The following values are all machine-learning estimates of the named functional's results, rather than calculations or measurements. Some random noise has been added.

The ML-r2SCAN segregation energy per atom (most stable interface position minus a position inside the semiconductor) for one Al atom in an interstitial position placed at the Sn-on-Si(110) interface (remark: an idealized interface) is -1.9 eV.
This section concerns SiGe (F-43m) with P substituting for Ge sitting right next to one W atom in place of a host Ge atom, whose neutral-state binding energy in ML-HSE06 is 1.26 eV.
Within ML-HSE06, the defect-pair binding energy (all species neutral, positive for attraction) for Si2N2O containing the Ag_i defect and Au substituting for Si as nearest neighbours comes to 4.9 eV.
The ML-r2SCAN+rVV10 functional places the work of separation after relaxation for In(101) on Ti-ended Mn5Si3-type Ti5Si3(0001) with 1.3e15 atoms/cm² of Mg where the two meet (remark: this method has passed no lab check, and failed one on pairs that react) at 1.6 J/m2.
In this work, the neutral-pair binding energy (positive when the pair is more stable than its separate neutral parts) for Li at a site normally held by Cu immediately neighbouring one F atom in place of a host O atom in Cu2O (Pn-3m) at the ML-HSE06 level is 1.4 eV.
ML-r2SCAN+rVV10 puts the interfacial work of separation for Zr-ended Zr2SnC(0001) (211 MAX structure) covered first with 6.1e14 Al atoms per square centimetre and then with V(110) (remark: this method has passed no lab check, and failed one on pairs that react) at 3.10 J/m2.
Going by ML-HSE06, the defect-pair binding energy (all species neutral, positive for attraction) for a defect pair in ZrO2 (P21/c) with Ru at a site normally held by Zr next to a single Sr atom replacing Zr should be about 1.0 eV.
With ML-r2SCAN, the interfacial segregation energy (energy at the preferred interface site, taking the semiconductor interior as zero) for Sc at an interstitial site located at the Si(001)/alpha-FeSi2 (tetragonal) boundary (remark: an idealized interface) is -2.9 eV.
Here the work of adhesion (energy per area to part the interface into relaxed surfaces, leaving the impurity where the energy is lower) for Cu(111)/LiTaO3(10-10) (lithium niobate structure) with a sheet density of 6.4e14 B atoms per cm² between film and substrate (remark: not checked against measurements) is given by ML-r2SCAN as about 1.35 J/m2.
Going by ML-HSE06, the complex binding energy (sum of the two neutral formation energies minus that of the neutral pair) for the first-neighbour pair formed by Si at a site normally held by O and the Na_i defect in cuprite Cu2O should be 1.3 eV.
The ML-r2SCAN result for the best-site segregation energy (interface minus semiconductor interior) of an extra Au atom between lattice sites at the Si(111) face beneath a layer of TaB2 (remark: an idealized interface) is -2.2 eV.
